Machine-learning estimates, not calculations

Q: What does ML-predicted HSE06 give for one Zr atom in place of a host Hf atom and one Cr atom in an interstitial position side by side in polar orthorhombic HfO2?
A: The reaction energy gain for Zr_Hf(0) + Cr_i(+4) → Zr_Hf–Cr_i(+4) is 0.1 eV.

Task: estimate the ML-estimated HSE06 result for the +2 state of Ge_i in Al2O3 (corundum).
Answer: long-range migration barrier 2.48 eV

Q: What does ML-estimated HSE06 give for the Ga monovacancy and a single C atom replacing O side by side in β-Ga2O3 [C2/m] (remark: shallow levels aren't counted)?
A: The transition level above valence band (+1/-1) is 3.42 eV.

Task: estimate the ML-predicted HSE06 result for an extra, interstitial nickel atom beside fluorine replacing a carbon atom in diamond (C).
Answer: binding energy (positive if they attract) (between neutral defects) 3.51 eV

Task: estimate the surrogate r2SCAN result for Cr in interstitial configuration, q = +2 in wurtzite AlN.
Answer: activation energy for migration 2.23 eV

Task: estimate the estimated HSE06 result for a complex of C replacing a Ga atom and a Cu_i interstitial in wurtzite GaN.
Answer: binding energy (positive if they attract) (C_Ga(+1) + Cu_i(+1) → C_Ga–Cu_i(+2)) 0.85 eV

Task: estimate the surrogate HSE06 result for the nearest-neighbour pair of one Cu atom in place of a host Mo atom and the W_Mo substitutional defect in 2H-MoS2 [P63/mmc].
Answer: binding energy with pair and constituents neutral -0.07 eV

Task: estimate the surrogate HSE06 result for one Be atom in an interstitial position paired with P occupying one Mg site at nearest-neighbour distance in rock-salt MgO.
Answer: binding energy (positive if they attract) (Fermi level at mid-gap) 0.19 eV

Q: What does estimated r2SCAN give for Co_i carrying total charge +1 in zinc-blende ZnS?
A: The migration enthalpy is 0.63 eV.

Q: What does ML-estimated HSE06 give for a Bi_Ge substitution next to a Co_i interstitial in diamond-cubic Ge [Fd-3m] (remark: shallow levels aren't counted)?
A: The +2/0 ionization level above the VBM is 0.63 eV.

Q: What does ML-predicted r2SCAN give for Hf interstitial, q = +1 in GaAs [F-43m] (zinc-blende)?
A: The hopping barrier for long-range diffusion is 2.01 eV.

Task: estimate the surrogate HSE06 result for the 1NN complex of a single Ca atom replacing Si with C on the Si sublattice in quartz (SiO2) [P3221].
Answer: binding energy of the -2 complex 1.13 eV

Task: estimate the ML-predicted r2SCAN result for Fe_Zr bound to a nearest-neighbour Zr vacancy with charge -4 in ZrO2 [P21/c] (monoclinic).
Answer: migration enthalpy 2.37 eV

Task: estimate the ML-estimated HSE06 result for As at a C site next to F substituting for Si in 4H-SiC [P63mc].
Answer: pair binding energy at total charge -1 3.18 eV

Task: estimate the estimated HSE06 result for a nearest-neighbor pair of Mo on the In site and Al at an In site in bixbyite In2O3 [Ia-3] (remark: shallow levels aren't counted).
Answer: +3/+2 thermodynamic level (from VBM) 1.69 eV

Q: What does surrogate HSE06 give for Ca on Ga's site next to Cd on Ga's site in zinc-blende GaP (remark: shallow levels aren't counted)?
A: The position of the 0/-1 level above the VBM is 0.11 eV.

Task: estimate the ML-HSE06 result for Mg on Zr's site next to Na on Hf's site in HfZrO4 [Pc] (an ordered alloy).
Answer: binding energy (positive if they attract) (Mg_Zr(0) + Na_Hf(-1) → Mg_Zr–Na_Hf(-1)) 1.39 eV

Q: What does estimated HSE06 give for C atom at an interstitial site [+2] in La2O3 [P-3m1] (hexagonal)?
A: The migration barrier is 1.39 eV.

Task: estimate the ML-predicted HSE06 result for an O atom occupying a P site paired with Si substituting for P in zinc-blende InP.
Answer: binding energy (Fermi level at the conduction band's bottom) 0.21 eV

Q: What does ML-predicted HSE06 give for a complex of Be in place of one Ti atom and F substituting for O in anatase TiO2 [I41/amd]?
A: The E_B (neutral) is 2.82 eV.

Q: What does ML-estimated HSE06 give for a Fe_i interstitial beside Ba at a Si site in β-Si3N4?
A: The pair binding energy for a Fermi level at the conduction band's bottom is -0.25 eV.

Q: What does ML-predicted HSE06 give for the Ag_Si-K_Si complex in diamond cubic Si [Fd-3m]?
A: The binding energy (positive if they attract) (between neutral defects) is 2.49 eV.

Q: What does ML-estimated HSE06 give for Be on Ge's site next to Ga on Si's site in zinc-blende SiGe (an ordered alloy)?
A: The binding energy of the neutral pair is -0.2 eV.

Q: What does ML-estimated HSE06 give for silicon on the gallium site paired with an extra, interstitial potassium atom in CuAu-I ordered InGaAs2 [P-4m2] (an ordered alloy)?
A: The energy gain upon Si_Ga(+1) + K_i(+1) → Si_Ga–K_i(+2) is -0.33 eV.

Q: What does ML-HSE06 give for the nearest-neighbour configuration of Sc at a site normally held by Zn and Se occupying one O site in wurtzite ZnO [P63mc]?
A: The binding energy evaluated at the valence band's top is -0.52 eV.

Q: What does estimated hybrid DFT (HSE06) give for a defect pair of a vanadium interstitial defect and gallium substituting for tin in cassiterite (tin(IV) oxide) (remark: shallow levels aren't counted)?
A: The donor ionization energy (+/0) is 0.05 eV.

Task: estimate the ML-predicted HSE06 result for an interstitial Ni atom immediately neighbouring a vacancy on the Be sublattice in wurtzite BeO.
Answer: binding energy for v_Be(-1) + Ni_i(+2) → v_Be–Ni_i(+1) 3.41 eV

Q: What does estimated HSE06 give for Na occupying one W site adjacent to Mo at a site normally held by W in 2H-WS2 [P63/mmc]?
A: The binding energy for E_F pinned at the valence band's top is 0.09 eV.

Q: What does ML-predicted HSE06 give for substitutional P on the N site adjacent to the C interstitial in bulk hexagonal BN (remark: shallow levels aren't counted)?
A: The 0/-1 level relative to the VBM is 4 eV.

Q: What does estimated HSE06 give for Ba on In's site next to K on In's site in InGaZnO4 [P2/m] (an ordered alloy)?
A: The binding energy (positive if they attract) (between neutral defects) is 0.78 eV.